None of the values below was calculated or measured; each is a machine-learned estimate of what the named method would yield. Some random noise has been added.

For a system consisting of a film of Pb(001) on anti-rutile-type Ti2N(111) with fluorine impurities at 1.0e15 cm⁻² at the interface (remark: this method has passed no lab check, and failed one on pairs that react), the ML-r2SCAN+rVV10 relaxed work of separation is about 0.4 J m⁻².
Within the ML-r2SCAN+rVV10 approximation, the relaxed adhesion energy (work per area to split the interface, minimized over which surface keeps the impurity) for the Ag(001)/rock salt-type HfC(001) junction incorporating 2.8 atoms/nm² of nitrogen (remark: this method has passed no lab check, and failed one on pairs that react) takes the value 1.4 J m⁻².
Result for NiAl(110)/W5Si3-type Mo5Si3(101) with oxygen impurities at 1.3e15 cm⁻² between film and substrate (remark: not checked against measurements), ML-r2SCAN level, work of adhesion (energy per area to part the interface into relaxed surfaces, leaving the impurity where the energy is lower): 1.27 J m⁻².
Density functional theory with ML-r2SCAN+rVV10 puts the relaxed work of adhesion for Si3N4(10-10) (β-silicon nitride type) covered first with 2.3 atoms/nm² of phosphorus and then with Al(111) (remark: this method failed its lab check) at 2.36 J m⁻².
The ML-r2SCAN+rVV10 data give the impurity-modified work of separation for the NiAl(110)/γ-LiAlO2-type LiAlO2(100) interface with sulfur at an areal density of 9.4 nm^-2 (remark: this method failed a lab check: a work of adhesion's change between two substrates) as about 0.54 J m⁻².
Applied to W(110)/N-terminated TaN(11-21) (ε-TaN type) with a sheet density of 6.4e14 chlorine atoms per cm² between film and substrate (remark: not checked against measurements), ML-r2SCAN gives the work of separation (relaxed, with the impurity staying on whichever surface gives the lower energy) as 0.4 J m⁻².
The ML-r2SCAN+rVV10 data give the relaxed separation energy per unit area for rock salt-type TiN(110) coated with Cu(111), with a sheet density of 1.1e15 carbon atoms per cm² at the boundary (remark: this method has passed no lab check, and failed one on pairs that react) as about 2.3 J m⁻².
The ML-r2SCAN+rVV10 result for the relaxed work of separation (cost per unit area of detaching the film, with the impurity on the more favourable face) of bixbyite-type Y2O3(110) coated with Cr(110), with chromium impurities at 7.6e14 cm⁻² at the boundary (remark: this method failed a lab check: a work of adhesion's change between two substrates) is about 2.35 J m⁻².
ML-r2SCAN+rVV10 predicts the relaxed film-substrate work of separation for Pb(111) deposited over 3.2 atoms/nm² of sulfur on V-terminated 211 MAX-type V2AlC(0001) (remark: this method has passed no lab check, and failed one on pairs that react) to be 1.4 J m⁻².
Method: ML-r2SCAN+rVV10; property: work of separation after relaxation; structure: β-YF3-type YF3(010) covered first with an amount of fluorine equivalent to 0.40 ML and then with Y(0001) (remark: this method failed a lab check: a work of adhesion's change between two substrates); value: 0.8 J m⁻².
The relaxed separation work for an interface holding 1.3e15 chlorine atoms per square centimetre between W(110) and N-terminated TaN(11-21) (ε-TaN type) (remark: this method has passed no lab check, and failed one on pairs that react), according to ML-r2SCAN+rVV10, is 2.4 J m⁻².
The short answer is that the ML-r2SCAN+rVV10 interfacial work of separation for an overlayer of Re(0001) on tugarinovite-type MoO2(010) with 0.85 ML of fluorine at the buried interface (remark: this method has passed no lab check, and failed one on pairs that react) is about 0.67 J m⁻².
Checked the ML-r2SCAN+rVV10 work of adhesion (energy per area to part the interface into relaxed surfaces, leaving the impurity where the energy is lower) for Pt(111) on rutile-type RuO2(100) with 2.9e14 hydrogen atoms per square centimetre trapped beneath the film (remark: this method has passed no lab check, and failed one on pairs that react) and got 1.7 J m⁻².
The ML-r2SCAN+rVV10 prediction for the relaxed separation work (lower of the values for leaving the impurity on the film or on the substrate) of a layer of NiAl(110) on a substrate of Sc-terminated aluminium diboride-type ScB2(11-21) with boron impurities at 7.2e14 cm⁻² sandwiched between them (remark: this method has passed no lab check, and failed one on pairs that react) is about 3.01 J m⁻².
Estimated relaxed film-substrate work of separation for Re(0001) on tungsten carbide-type MoC(10-10) with fluorine impurities at 1.2e15 cm⁻² between them (remark: not checked against measurements) (ML-r2SCAN): 0.1 J m⁻².
